| formula | space group | functional | hole DOS mass mdh [m_0] |
|---|---|---|---|
| NaHoS2 | R-3m | ML-DFT-r2SCAN | 1.97 |
| CrFS | I422, #97 | ML-r2SCAN+rVV10 | 2.22 |